ML-HSE06 with spin–orbit coupling gives the junction between Si and AlGaAs (Al fraction 0.75) grown on AlAs₀.₈₇₅Sb₀.₁₂₅(001) (remark: this method failed a lab check) an electron barrier from Si into Al₀.₇₅Ga₀.₂₅As of 0.79 eV.
ML-HSE06 with spin–orbit coupling predicts that the junction between AlGaP (Al fraction 0.1875) and Hg₀.₄₃₇₅Zn₀.₅Mg₀.₀₆₂₅S₀.₈₇₅Te₀.₁₂₅ grown on GaAs(001) (remark: this method failed a lab check) has an electron barrier from Al₀.₁₈₇₅Ga₀.₈₁₂₅P into Hg₀.₄₃₇₅Zn₀.₅Mg₀.₀₆₂₅S₀.₈₇₅Te₀.₁₂₅ of -0.71 eV.
an ML model of the study of adsorption in HSE06+D4 (starting from r²SCAN's structures) gives the (001) surface of Al5 Fe6 Mo1 in #71 a H adsorption energy (HSE06+D4) of -0.75 eV.
ML-r2SCAN meta-GGA gives Zr18Sb2C3N in P-31c a resistivity ρ at 300 K of 193 μΩ cm.
ML-r2SCAN meta-GGA gives elpasolite Rb₂KCrF₆ a valence-band hole effective mass of 31.1 m_0.
ML-r2SCAN meta-GGA gives non-crystalline Si₀.₈₁W₀.₁₉O₂.₁₉ (remark: a learned potential made the glass) a formation energy of -2.76 eV/atom.
ML-r2SCAN meta-GGA gives Se5 Tb2 Zr1 in #2 a valence-band hole effective mass of 0.54 m_0.
ML-HSE06 hybrid DFT gives Br6 Mg1 Sr2 in #205 a predicted E_gap of 5.37 eV.
ML-r2SCAN meta-GGA predicts that HfO₂ with a Tl overlayer (remark: a learned potential made the glass; this method failed a lab check) has an effective workfunction Φ_eff of 3.83 eV.
ML-HSE06 hybrid DFT gives the (010) surface of Ca1 Mo1 Se4 in #13 (from the bulk band edges) an IP of 5.79 eV.
ML-r²SCAN+rVV10 with HSE06 band edges predicts that RuAl(110) on a Ga₂O₃(0001) (corundum type) substrate has an n-SBH of 1.34 eV.
ML-r²SCAN+rVV10 with HSE06 band edges predicts that InGa₃N₄(010) [wurtzite (11-20)] grown on TlBr(110) has a hole barrier from InGa₃N₄ into TlBr of 0.21 eV.
ML-r2SCAN meta-GGA predicts that CaSb2O6 in P-31m has a predicted E_gap of 3.71 eV.
ML-r²SCAN+rVV10 predicts that AgH₃BrO₆·H₂O in #19 has a heat of formation of -0.54 eV/atom.
ML-r2SCAN meta-GGA gives a dilute W solute in Rh in Fm-3m a solution enthalpy referenced to the pure solute element of -1.14 eV.
ML-HSE06 hybrid DFT predicts that LuBr2 in P63/mmc has a predicted E_gap of 1.11 eV.
ML-r²SCAN+rVV10 predicts that Ca3 S6 Sc1 Y1 in #122 has a predicted E_gap of 2.29 eV.
ML-r²SCAN+rVV10 predicts that Zn(0001) on Nb2O5(110) (B-type pentoxide structure) (remark: this method failed a lab check) has a reversible work per unit area to separate the interface into two free surfaces of 0.64 J/m².
ML-r2SCAN meta-GGA predicts that non-crystalline Al₀.₇₇Li₀.₁₉Si₀.₀₄O₁.₃₃ (remark: a learned potential made the glass) has a static relative permittivity of 8.0.
ML-HSE06 hybrid DFT gives Li_Sr in Ca1 Sn1 Sr1 in #62 (remark: further charges may be stable) a (0/-1) thermodynamic transition level above the valence band edge of 0.00 eV.
ML-r²SCAN+rVV10 gives a film of CaSe(100) on orthorhombic CaSnO₃(001) (remark: this method failed a lab check) a work per unit area to separate the interface into two free surfaces of 0.94 J/m².
ML-r²SCAN+rVV10 predicts that non-crystalline La₀.₄₈Nb₀.₄₇Zr₀.₀₅O₁.₉₉ (remark: a learned potential made the glass) has a mass density ρm of 5.52 g/cm³.
ML-DFT (PBEsol) predicts that Au3 In1 Mg1 in #8 has a resistivity ρ at 300 K of 10.0 μΩ cm.
ML-r²SCAN+rVV10 gives non-crystalline Se₀.₆₉Te₀.₃₁ (remark: a learned potential made the glass) a formation energy of 0.10 eV/atom.